Cu2SnS2 [C2]; ML-r²SCAN+rVV10 (remark: without LO-TO splitting); highest optical phonon frequency at Γ 332 cm⁻¹
In0.75Al0.25As0.5625P0.4375/GaSb0.4375As0.5625 heterojunction grown on InP(001); ML-HSE06+SOC (remark: this method failed a lab check); band offset CBM(GaAs0.5625Sb0.4375) − CBM(In0.75Al0.25As0.5625P0.4375) 0.04 eV
Zr [P63/mmc], dilute Ag impurity; ML-DFT-r2SCAN; heat of solution with respect to the pure elemental solute 0.29 eV
NdNbO4 (010) [C2/c] covered by Bi2Te2Se (0001) [R-3m]; ML-r²SCAN+rVV10 (remark: this method failed a lab check); work of separation 0.32 J m-2
Co2GdGeN [Cmcm]; ML-PBEsol+SOC; electrical resistivity at 300 K 44.8 micro-ohm cm
Zr4Cu3Mg [Pmm2]; ML-DFT-r2SCAN; estimated band gap Eg 0.00 eV
Mo3RaO10 [P21/c], point defect Mn_Mo, in the growth regime where the defect forms most readily; ML-r²SCAN with HSE06 band edges (remark: further charges may be stable); defect formation energy E^f for a mid-gap Fermi level 2.74 eV
CaCoIrP2 [I-4m2]; ML-DFT-r2SCAN; formation energy per atom -0.87 eV/atom